Machine-learning estimates, not calculations

- GaN [P63mc], substitutional Re on the Ga sublattice diffusing with a Ga vacancy carrying total charge -3, wurtzite: ML-r2SCAN migration barrier 2.58 eV
- Si-I, interstitial Cl next to interstitial Mn: surrogate HSE06 fixed-charge binding energy (q = 0) 1.31 eV
- HfZrO4 [Pc], Ba_Zr-Mg_Hf pair, an ordered alloy: estimated HSE06 (remark: shallow levels aren't counted) +1/0 charge-state transition energy above the VBM 0.76 eV
- In2O3 [Ia-3], migration of interstitial palladium, bixbyite, charge 0: ML-estimated HSE06 rate-limiting migration barrier 0.62 eV
- bulk 2H-MoS2, complex of substitutional K on the Mo sublattice and Zn on the Mo site: ML-HSE06 energy released by the reaction K_Mo(+1) + Zn_Mo(0) → K_Mo–Zn_Mo(+1) 1.81 eV
- monoclinic ZrO2, nearest-neighbour configuration of a single Cu interstitial and a single As atom replacing O: ML-estimated HSE06 (remark: shallow levels aren't counted) +4/+3 level relative to the VBM 1.92 eV
- Ge-I, Au on Ge's site next to interstitial H: estimated HSE06 charge-conserving binding energy for Au_Ge(-2) + H_i(+1) → Au_Ge–H_i(-1) 1.29 eV
- MgO [Fm-3m], Fe on Mg moving with a neighbouring V_Mg with charge -1, rock-salt: ML-predicted HSE06 energy barrier for diffusion (excluding formation) 2.16 eV
- bixbyite Sc2O3, carbon on the scandium site paired with tin in place of one scandium atom: estimated HSE06 energy gain upon C_Sc(+1) + Sn_Sc(+1) → C_Sc–Sn_Sc(+2) 0.33 eV
- β-Ga2O3, tantalum in place of one gallium atom next to zirconium substituting for gallium: ML-estimated HSE06 binding energy associated with Ta_Ga(+1) + Zr_Ga(+1) → Ta_Ga–Zr_Ga(+2) -0.26 eV
- 4H-SiC, Cl_C substitution paired with Ti at a Si site: surrogate HSE06 energy released by the reaction Cl_C(+2) + Ti_Si(0) → Cl_C–Ti_Si(+2) 1.46 eV
- zircon-type HfSiO4, 1NN complex of Zn on the Hf sublattice with a vacancy left by a missing Hf atom: ML-predicted HSE06 (remark: shallow levels aren't counted) energy of the -4/-6 transition above the valence band top 2.78 eV